A fitted model's guesses for real and hypothetical materials.

Task: estimate the ML-r²SCAN result for Co$_{12}$Ge$_{13}$HfMg$_2$Zr [I-4m2, tetragonal].
Answer: interband ε2 (1.25 eV) 23

Task: estimate the ML-r²SCAN result for La3Pt2Al9 [Immm].
Answer: interband ε2 (1.25 eV) 31

Task: estimate the ML-r²SCAN result for Yb14BeSb [P-6m2].
Answer: interband ε2 (1.25 eV) 25

Task: estimate the ML-r²SCAN result for PtRu$_4$Sc$_5$ [P4/mmm, tetragonal].
Answer: interband ε2 (1.25 eV) 10

Task: estimate the ML-r²SCAN result for LaMgSi [Pnma, orthorhombic].
Answer: interband ε2 (1.25 eV) 20

Task: estimate the ML-r²SCAN result for SrPt2Ge2 [I4/mmm].
Answer: interband ε2 (1.25 eV) 18

Task: estimate the ML-r²SCAN result for Ba4Al3Ge5 [P-6m2].
Answer: interband ε2 (1.25 eV) 10

Q: What does ML-r²SCAN give for FeLa$_3$Mn$_2$ [P4/mmm, tetragonal]?
A: The interband ε2 (1.25 eV) is 31.

Q: What does ML-r²SCAN give for Ag$_4$Ba$_2$CaIn$_3$ [P-4m2, tetragonal]?
A: The interband ε2 (1.25 eV) is 23.

Task: estimate the ML-r²SCAN result for Ga$_2$V [Pnma, orthorhombic].
Answer: interband ε2 (1.25 eV) 24

Q: What does ML-r²SCAN give for Ag$_2$Au$_8$BMg$_3$ [P-43m, cubic]?
A: The interband ε2 (1.25 eV) is 35.

Q: What does ML-r²SCAN give for Ga$_3$Ge$_2$Pt [Fmmm, orthorhombic]?
A: The interband ε2 (1.25 eV) is 36.

Q: What does ML-r²SCAN give for CuNi$_3$Pt$_{12}$ [P4/mmm, tetragonal]?
A: The interband ε2 (1.25 eV) is 43.

Q: What does ML-r²SCAN give for AuPd$_3$Sc [Imma, orthorhombic]?
A: The interband ε2 (1.25 eV) is 23.

Task: estimate the ML-r²SCAN result for Al$_4$ScY$_2$Zn$_3$ [P-4m2, tetragonal].
Answer: interband ε2 (1.25 eV) 29

Task: estimate the ML-r2SCAN+rVV10 result for GeHgSe$_2$U [P4/nmm, tetragonal].
Answer: interband ε2 (1.25 eV) 13